Surrogate-model predictions

KSmS₂(0001)/cubic C(111) by ML-predicted r2SCAN+rVV10 → work of separation 0.66 J/m²
Ir(111) bonded to Mg-ended KMgF₃(001) by ML-predicted r2SCAN+rVV10 (remark: this method failed a lab check: a work of adhesion's change between two substrates) → work of separation 0.57 J/m²
PbClF(001)/BiOCl(001) by ML-predicted r2SCAN+rVV10 → work of separation 0.41 J/m²
Hf₅Ge₃(101̄1)/Ta₂Si(101) by ML-predicted r2SCAN+rVV10 → work of separation 4.2 J/m²
FeAl₃Si₂(001)/NbSe₂(0001) by ML-predicted r2SCAN+rVV10 → work of separation 1.48 J/m²
CoAl(110) bonded to Ca-ended CaSnO₃(010) by ML-predicted r2SCAN+rVV10 (remark: this method failed a lab check: a work of adhesion's change between two substrates) → work of separation 1.15 J/m²
YSi(010)/MoGe₂(001) by ML-predicted r2SCAN+rVV10 → work of separation 2.28 J/m²
PtSb(101̄1)/ZrH₂(101) by ML-predicted r2SCAN+rVV10 → work of separation 2.18 J/m²
TaSb₂(201̄)/HfMo₂(110) by ML-predicted r2SCAN+rVV10 → work of separation 3.06 J/m²
PtCoO₂(0001)/Cs₂P₃(001) by ML-predicted r2SCAN+rVV10 (remark: this method failed a lab check: work of separation) → work of separation 1.12 J/m²
CoPt(001)/KLaO₂(101̄4) by ML-predicted r2SCAN+rVV10 (remark: this method failed a lab check: work of separation) → work of separation 0.93 J/m²
Al(001) bonded to TaC(110) by ML-predicted r2SCAN+rVV10 (remark: this method has passed no lab check, and failed one on pairs that react) → work of separation 3.51 J/m²